Approximate values from a learned model for materials that may not exist (not first-principles results):

When monoclinic Ca3 Nb2 Zn4 [C2/m, monoclinic] is calculated with ML-r²SCAN, the single-crystal elastic constant C44 is 37.0 GPa.

When MnMoBaO6 [P42nm] is calculated with ML-r2SCAN+U and HSE06, the total infrared absorption intensity is 12310 km/mol.